Properties predicted by machine learning for known or invented materials

Ga2Sb3As3O18 (Pm, no. 6) by ML-r2SCAN+U => bulk modulus 117 GPa
non-crystalline In7Se45Te48 by ML-r2SCAN+rVV10 (remark: a learned potential made the glass) => Young's modulus 18.9 GPa
Nb3Pt on an InGaP2(001) substrate by ML-DFT (r2SCAN) => interface energy 0.17 J/m²
Ca2TeI2(116) (I-4m2, no. 119) by ML-r2SCAN+rVV10 => ionization potential 5.75 eV
Ni2CdTe2Se (Cmc21), (100) surface by ML-r2SCAN+rVV10 => ionization potential 5.01 eV
Mn3Ni2RuRhO12 (P42/mnm, no. 136) by ML-r2SCAN+U => formation energy -1.50 eV per atom
tin disulfide(11-20) (P63/mmc, no. 194), from the bulk band edges by ML-r2SCAN+rVV10 => ionization potential 6.81 eV
RhLa3 (I4/mmm, no. 139), lanthanum vacancy diffusion, path: the easiest by ML-r2SCAN on a learned potential's paths => migration barrier 0.48 eV
non-crystalline Sc2O3-SiO2-MgO (38.6 mol% SiO2 and 18.6 mol% MgO, balance Sc2O3) by ML-DFT (r2SCAN) (remark: a learned potential made the glass) => predicted gap with tail states 4.21 eV
Sc8AlO2 (C2/m, no. 12) by ML-DFT (r2SCAN) => formation energy -1.20 eV per atom
zinc orthotitanate (Imma, no. 74) by ML-DFT (r2SCAN) => electronic permittivity 5.05
CaTi2Pt4As4 (Pm, no. 6) by ML-DFT (r2SCAN) => plasma frequency 1.81 eV